Estimated by a model fitted to DFT

When Pnma Ni2Ge(101) on P42/mnm Ti2N(111) is calculated with ML-estimated r2SCAN+rVV10, the work of separation per unit area is 3.71 J/m^2.